Estimates, from a fitted model

For each compound: ML-estimated work function [eV]; ML-estimated Debye temperature [K]; ML-estimated thermal conductivity [W/(m K)]
Ba<sub>3</sub>CaSe<sub>4</sub> | 3.6, 218, 2.7
B<sub>6</sub>BrLi<sub>3</sub>O<sub>10</sub> | 5.1, 595, 3.2
HgOPSe | 4.9, 147, 1.3
HoPtY<sub>2</sub> | 3.0, 180, 3.4
NdRu2Ge1.6Si0.4 | 3.1, 313, 24
BaNi | 2.3, 152, 3.3
As<sub>3</sub>CrLa | 3.9, 276, 5.1
Sr0.25Eu0.75S | 2.9, 272, 2.6
BaP<sub>6</sub> | 4.0, 250, 2.3
Cu<sub>6</sub>Y | 4.1, 336, 58
Ca<sub>5</sub>P<sub>3</sub> | 2.7, 376, 3.1
In<sub>2</sub>W | 4.3, 240, 12
Sc2Tm3O7 | 4.0, 474, 3.3
As<sub>2</sub>Fe<sub>2</sub>Rh | 4.7, 321, 3.9
AlC2SeCl3O6 | 5.7, 250, 2.0
F<sub>3</sub>La<sub>3</sub>SrV<sub>2</sub> | 2.4, 246, 2.5